Machine-learning estimates, not calculations

Crystal & Symmetry & Case & Theory & Remark & Result \\
\hline
cuprite (copper(I) oxide) & - & carbon–sulfur defect pair (CO–SO) & estimated HSE06 & - & binding energy (positive if they attract) (C_O(0) + S_O(0) → C_O–S_O(0)) 0.49 eV \\
molybdenite (molybdenum disulphide) & P63/mmc, no. 194 & hafnium–strontium defect pair (HfMo–SrMo) & estimated HSE06 & - & binding energy (positive if they attract) (Fermi level at mid-gap) 0.19 eV \\
fluorite-type nickel disilicide & Fm-3m, no. 225 & migration of the Ru_Si–V_Si pair & surrogate r2SCAN & - & migration barrier 2.05 eV \\
diamond-cubic carbon & Fd-3m, no. 227 & iron diffusing interstitially, net charge 0 & estimated r2SCAN & - & migration barrier 1.43 eV \\
wurtzite aluminum nitride & P63mc, no. 186 & iron–manganese defect pair (FeAl–MnAl) & ML-HSE06 & shallow levels aren't counted & transition level above valence band (+1/0) 1.31 eV \\
zinc-blende ZnSe & F-43m & Mg on Zn's site next to interstitial Be & ML-predicted HSE06 & - & binding energy (positive if they attract) (Mg_Zn(0) + Be_i(0) → Mg_Zn–Be_i(0)) 0.14 eV \\
cubic yttria & - & silver–lithium defect pair (AgY–LiY) & ML-estimated HSE06 & - & binding energy (positive if they attract) (Fermi level at mid-gap) -0.79 eV \\
rutile germania & P42/mnm, no. 136 & aluminum–beryllium defect pair (AlGe–BeGe) & ML-estimated HSE06 & shallow levels aren't counted & transition level below conduction band (-1/-2) 2.35 eV \\